formula	symmetry	functional	result
CaGaZn11	C2/m, No. 12	ML-DFT-r2SCAN	states at Fermi level 0.22 per eV per atom
Tl2MoO4	Pnma	ML-DFT-r2SCAN	density 6.8 g/cm³
HfLa3Sb8	R3m, No. 160	ML-DFT-r2SCAN	states at Fermi level 0.31 per eV per atom
NbPd2Zn	P4/mmm, No. 123	ML-DFT-r2SCAN	least unscreened plasma energy over polarisations 5.5 eV